{"formula": "InGeTe3", "sg": "R-3", "case": "Cl on Te's site, in the growth that favours it most", "xc": "ML-r²SCAN+rVV10 with HSE06 band edges", "remark": "further charges may be stable", "E_f(q = +1, EF = E_VBM) [eV]": -0.1}